Estimated by a model fitted to DFT

formula, functional, remark, result
cubic CdSe(110) deposited on K₂HgO₂(110), estimated r²SCAN+rVV10, -, work of interfacial separation 0.38 J/m²
Fm-3m Ca(110) on P4/n SrBr2(001), estimated r²SCAN+rVV10, this method failed a lab check: work of separation, work of interfacial separation 0.48 J/m²
FeSe₂(010) deposited on AlPO₄(10-10), estimated r²SCAN+rVV10, -, work of interfacial separation 0.69 J/m²
HgF₂(110) deposited on PbSe(110), estimated r²SCAN+rVV10, -, work of interfacial separation 0.96 J/m²
Ir₃Ge₇(100) deposited on ThSe(100), estimated r²SCAN+rVV10, -, work of interfacial separation 1.9 J/m²
Li(110) on Sr-ended SrMoO3(001) (cubic perovskite structure), estimated r²SCAN+rVV10, "this method has passed no lab check, and failed one on pairs that react", work of separation (WoS) 1.06 J/m²
I4/mmm TiGa3(112) on Fm-3m Pb(100), estimated r²SCAN+rVV10, -, work of interfacial separation 1.26 J/m²
LaCd(100) deposited on Ca₄Bi₂O(001), estimated r²SCAN+rVV10, this method failed a lab check: work of separation, work of interfacial separation 0.88 J/m²
PtGe(011) deposited on Cu₂SnTe₃(121), estimated r²SCAN+rVV10, -, work of interfacial separation 0.93 J/m²
ZrTe₃(001) deposited on CdSiAs₂(101), estimated r²SCAN+rVV10, this method failed a lab check: work of separation, work of interfacial separation 0.3 J/m²
ZrTe(11-20) deposited on V₃Ge(111), estimated r²SCAN+rVV10, -, work of interfacial separation 2.69 J/m²
Al(100) deposited on BaHBr(001), estimated r²SCAN+rVV10, this method failed a lab check: work of separation, work of interfacial separation 0.26 J/m²